Rough figures, taken from calculations and perturbed at random

approximate HSE06 predicts that the aluminum–vacancy complex ($\mathrm{Al_{Hf}}$–$\mathrm{v_{O}}$) in ordered Hf$_{0.5}$Zr$_{0.5}$O$_{2}$ [No. 7] (an ordered alloy) has an association energy for ($\mathrm{Al_{Hf}}$–$\mathrm{v_{O}}$) (q = -1) formed from $\mathrm{Al_{Hf}}$ (q = -1) + $\mathrm{v_{O}}$ (q = 0) (> 0 is attractive) of 0.81 eV. approximate HSE06 predicts that the vacancy–vacancy complex ($\mathrm{v_{Se}}$–$\mathrm{v_{Se}}$) in zinc monoselenide has an association energy for ($\mathrm{v_{Se}}$–$\mathrm{v_{Se}}$) (q = +4) formed from $\mathrm{v_{Se}}$ (q = +2) + $\mathrm{v_{Se}}$ (q = +2) (> 0 is attractive) of -1.58 eV. approximate HSE06 predicts that the carbon–vacancy complex ($\mathrm{C_{As}}$–$\mathrm{v_{As}}$) in cubic boron monoarsenide (remark: C_As–v_As(0) can rearrange into a lower defect; v_As(0) can rearrange into a lower defect) has an association energy for neutral defects (> 0 is attractive) of 1.81 eV. approximate HSE06 gives the fluorine–fluorine complex ($\mathrm{F_{i}}$–$\mathrm{F_{i}}$) in gallium mononitride (remark: the host may rearrange around F_i–F_i(0); F_i can rearrange into a lower defect) an association energy for neutral defects (> 0 is attractive) of 2.4 eV. approximate HSE06 gives C on B's site next to C on B's site in BN [F-43m] an association energy for ($\mathrm{C_{B}}$–$\mathrm{C_{B}}$) (q = +1) formed from $\mathrm{C_{B}}$ (q = 0) + $\mathrm{C_{B}}$ (q = +1) (> 0 is attractive) of 1.2 eV. approximate HSE06 gives Pt on Si's site next to Sn on Si's site in diamond cubic Si [Fd-3m] an association energy for ($\mathrm{Pt_{Si}}$–$\mathrm{Sn_{Si}}$) (q = +2) formed from $\mathrm{Pt_{Si}}$ (q = +2) + $\mathrm{Sn_{Si}}$ (q = 0) (> 0 is attractive) of 0.31 eV. approximate HSE06 gives the nitrogen–vacancy complex ($\mathrm{N_{As}}$–$\mathrm{v_{As}}$) in gallium monoarsenide (remark: N_As–v_As can rearrange into a lower defect; v_As can rearrange into a lower defect) an association energy for neutral defects (> 0 is attractive) of 0.25 eV. approximate HSE06 gives the carbon–sodium complex ($\mathrm{C_{Si}}$–$\mathrm{Na_{i}}$) in alpha-quartz silicon(IV) oxide (remark: C_Si–Na_i can rearrange into a lower defect) an association energy for ($\mathrm{C_{Si}}$–$\mathrm{Na_{i}}$) (q = 0) formed from $\mathrm{C_{Si}}$ (q = 0) + $\mathrm{Na_{i}}$ (q = 0) (> 0 is attractive) of 1.99 eV. approximate HSE06 predicts that the tellurium–tellurium complex ($\mathrm{Te_{As}}$–$\mathrm{Te_{As}}$) in CuAu-type In$_{0.5}$Ga$_{0.5}$As (an ordered alloy) has an association energy for ($\mathrm{Te_{As}}$–$\mathrm{Te_{As}}$) (q = +2) formed from $\mathrm{Te_{As}}$ (q = +1) + $\mathrm{Te_{As}}$ (q = +1) (> 0 is attractive) of -0.25 eV. approximate HSE06 predicts that the germanium–germanium complex ($\mathrm{Ge_{In}}$–$\mathrm{Ge_{In}}$) in cubic diindium trioxide has an association energy for ($\mathrm{Ge_{In}}$–$\mathrm{Ge_{In}}$) (q = +2) formed from $\mathrm{Ge_{In}}$ (q = +1) + $\mathrm{Ge_{In}}$ (q = +1) (> 0 is attractive) of -0.41 eV. approximate HSE06 predicts that the nitrogen–nitrogen complex ($\mathrm{N_{O}}$–$\mathrm{N_{O}}$) in alpha-quartz germanium(IV) oxide [No. 152] has an association energy for E$_{F}$ = E$_{v}$ + E$_{g}$/2 (> 0 is attractive) of 1.55 eV. approximate HSE06 predicts that the fluorine–silicon complex ($\mathrm{F_{O}}$–$\mathrm{Si_{Zr}}$) in m-zirconium(IV) oxide has an association energy for neutral defects (> 0 is attractive) of 0.96 eV. approximate HSE06 gives the gallium–gallium complex ($\mathrm{Ga_{Sb}}$–$\mathrm{Ga_{Sb}}$) in gallium(III) antimonide (remark: Ga_Sb(0) may not be converged) an association energy for p-type limit, E$_{F}$ = E$_{v}$ (> 0 is attractive) of 0.18 eV. approximate HSE06 predicts that F on O's site next to interstitial O in cubic Y2O3 [Ia-3] (remark: the host may rearrange around F_O–O_i(+1)) has an association energy for ($\mathrm{F_{O}}$–$\mathrm{O_{i}}$) (q = +1) formed from $\mathrm{F_{O}}$ (q = +1) + $\mathrm{O_{i}}$ (q = 0) (> 0 is attractive) of 0.22 eV. approximate HSE06 predicts that the silicon–vacancy complex ($\mathrm{Si_{Al}}$–$\mathrm{v_{O}}$) in theta-aluminum(III) oxide (remark: Si_Al–v_O(-4) can rearrange into a lower defect; some electrons of Si_Al–v_O(-4) may be the host's own; Si_Al–v_O(-4) may not be converged) has an association energy for n-type limit, E$_{F}$ = E$_{c}$ (> 0 is attractive) of 1.41 eV. approximate HSE06 gives vanadium on the silicon site complexed with the carbon self-interstitial in 4H-carborundum an association energy for p-type limit, E$_{F}$ = E$_{v}$ (> 0 is attractive) of 1.19 eV.